Estimated by a model fitted to DFT

compound & case & method & binding energy (positive if they attract) (Fe_La(+2) + Si_La(+1) → Fe_La–Si_La(+3)) [eV] \\
\hline
hexagonal lanthanum sesquioxide & Fe-on-La substitution next to a Si-on-La substitution & surrogate HSE & 0.31 \\